compound	space group	functional	remark	highest optical phonon frequency at Γ [cm^-1]
Hg7O3Cl2	Pbcm	ML-DFT (r2SCAN)	without LO-TO splitting	492
Y₁₂Mn₂Se₁₉S₃	Amm2	ML-DFT (r2SCAN)	without LO-TO splitting	299
InRhO₃	R3̄	ML-DFT (r2SCAN)	without LO-TO splitting	626
La₃YSi₄O₁₃	P1̄	ML-DFT (r2SCAN)	without LO-TO splitting	1040
LiAl₂Cr₂Ag₃O₈	P2₁	ML-r2SCAN+U	without LO-TO splitting	756
KTlGaI₃	P1	ML-r2SCAN+rVV10	without LO-TO splitting	162
Na2Sr3ThAl4O12	P-1	ML-DFT (r2SCAN)	without LO-TO splitting	881
Nb₂Ni₃S₈	Pbam	ML-DFT (r2SCAN)	without LO-TO splitting	418
Mg₂Zr₃O₈	C2/m	ML-DFT (r2SCAN)	without LO-TO splitting	679
Fe2HfMoO8	Cmmm	ML-r2SCAN+U	without LO-TO splitting	823
Y₂SrO₄	Pbam	ML-DFT (r2SCAN)	without LO-TO splitting	572
Sr₃CaNi₂O₆	Cm	ML-DFT (r2SCAN)	without LO-TO splitting	579
MnW₃Se₆O₂₁	P1	ML-r2SCAN+U	without LO-TO splitting	996
TiTaNbO₄N₂	P1̄	ML-PBE0	without LO-TO splitting	892
SrNi₂GeO₄	P4̄	ML-DFT (r2SCAN)	without LO-TO splitting	756
In₄Si₃O₁₂	P2₁/m	ML-DFT (r2SCAN)	without LO-TO splitting	1086